Machine-learning estimates, not calculations

Within ML-estimated r2SCAN+rVV10, Cu3Au(111) on YB-ended YB2(11−21) (aluminium diboride structure) (remark: this method has passed no lab check, and failed one on pairs that react) is found to have a separation work of 2.79 J/m².
Within ML-estimated r2SCAN+rVV10, PdGe(111) (Pnma) covered by NbC(100) (Fm-3m) is found to have an ideal work of separation (W_sep) of 1.73 J/m².
Within ML-estimated r2SCAN+rVV10, CoSn2(101) (I4/mcm) covered by Ru(10-11) (P63/mmc) is found to have an ideal work of separation (W_sep) of 3.82 J/m².
Within ML-estimated r2SCAN+rVV10, SrZn2P2(10-11) (P-3m1) covered by Tc(0001) (P63/mmc) (remark: this method failed a lab check: work of separation) is found to have an ideal work of separation (W_sep) of 1.86 J/m².
Cmcm FeAl6(001) on P4/nmm HfSiS(001) was studied in ML-estimated r2SCAN+rVV10, where its ideal work of separation (W_sep) equals 0.7 J/m².
Within ML-estimated r2SCAN+rVV10, Ba3Nb2O8(01-12) (R-3m) covered by BiCuS2(001) (Pnma) is found to have an ideal work of separation (W_sep) of 0.62 J/m².
P4/mmm TiAl(110) on Ibam V6Si5(010) was studied in ML-estimated r2SCAN+rVV10, where its ideal work of separation (W_sep) equals 3.62 J/m².
Within ML-estimated r2SCAN+rVV10, Ca2AsI(0001) (R-3m) covered by In(101) (I4/mmm) (remark: this method failed a lab check: work of separation) is found to have an ideal work of separation (W_sep) of 0.22 J/m².
GaN(10-10) (P63mc) covered by CoSi(100) (P213) was studied in ML-estimated r2SCAN+rVV10 (remark: this method failed a lab check: work of separation), where its ideal work of separation (W_sep) equals 2.07 J/m².
Within ML-estimated r2SCAN+rVV10, Fm-3m Co(110) on P6/mmm TiB2(10-11) is found to have an ideal work of separation (W_sep) of 3.98 J/m².
Within ML-estimated r2SCAN+rVV10, BaSnO3(110) (Pm-3m) covered by LaPd3(111) (Pm-3m) (remark: this method failed a lab check: work of separation) is found to have an ideal work of separation (W_sep) of 1.69 J/m².
CrB4(001) (Pnnm) covered by FeCo(110) (Pm-3m) was studied in ML-estimated r2SCAN+rVV10, where its ideal work of separation (W_sep) equals 4.88 J/m².
Within ML-estimated r2SCAN+rVV10, P4/nmm LaCuOSe(101) on Pnma SrCaGe(001) is found to have an ideal work of separation (W_sep) of 1.04 J/m².
Fm-3m Li3Sb(110) on I-42d ZnSiAs2(110) was studied in ML-estimated r2SCAN+rVV10, where its ideal work of separation (W_sep) equals 1.01 J/m².
Within ML-estimated r2SCAN+rVV10, ZrO2(001) (P42/nmc) covered by K3AuO(110) (Pm-3m) is found to have an ideal work of separation (W_sep) of 0.46 J/m².
Within ML-estimated r2SCAN+rVV10, Zr(0001) on Ti-ended CaTiO3(010) (orthorhombic perovskite structure) (remark: this method failed a lab check: a work of adhesion's change between two substrates) is found to have a separation work of 2.85 J/m².